Estimates for ideal, clean interfaces

estimated r²SCAN+rVV10 run on pseudobrookite-structured Ta3N5(011) covered by Cd(0001) (remark: this method failed its lab check) finished: work of separation = 0.78 J/m²
estimated r²SCAN+rVV10 run on Ir3Si(001) deposited on AlGa3N4(010) [wurtzite (11-20)] (remark: this method failed a lab check: work of separation) finished: work of separation = 3.15 J/m²
estimated r²SCAN+rVV10 run on P-3m1 Ta2C(0001) on Fm-3m Ca(110) finished: work of separation = 1.91 J/m²
estimated r²SCAN+rVV10 run on Ag2SeO4(011) deposited on SrN6(011) finished: work of separation = 0.78 J/m²